ML-r2SCAN gives K(OH)2·3H2O in Pnma, #62 an estimated band gap Eg of 4.70 eV. ML-r2SCAN+rVV10 gives Pb2RbTe (11-23) in R-3m, #166 a specific surface energy of 0.31 J m⁻². ML-PBEsol predicts that the (311) surface of Au2TiAl in Fm-3m has a workfunction of 4.37 eV. ML-r2SCAN+U+rVV10 gives the (001) surface of Ac2Mn2O3Se2 in I4/mmm a specific surface energy of 0.91 J m⁻². ML-r2SCAN predicts that Fe4PtV (100) in F-43m, #216 has a workfunction of 4.29 eV. ML-r2SCAN+rVV10 with HSE06 band edges gives Co replacing Mg in CdMgSe2 in P3m1, #156 (remark: further charges may be stable) a trap level Et − Ev (+1/0) of 0.20 eV. ML-r2SCAN with HSE06 band edges predicts that ScNiSi on H-terminated diamond(001) (remark: this method failed a lab check) has an electron barrier height of 4.64 eV. ML-r2SCAN predicts that As3Ba2Ta in Cmc21, #36 has a hole effective mass of 0.92 m_0. ML-r2SCAN predicts that the (10-11) surface of Ba9Ge3N2 in P-3m1 has a specific surface energy of 0.43 J m⁻². ML-r2SCAN+rVV10 predicts that amorphous Si94Al6 oxynitride with 75% N (remark: a learned potential made the glass) has a density (d) of 2.94 g cm⁻³. ML-r2SCAN+rVV10 gives K6Sc9Hg3B2C20N11 in C2 an incompressibility of 62 GPa. ML-HSE06 gives ZnPdP2O7 in Imma an estimated band gap Eg of 2.25 eV.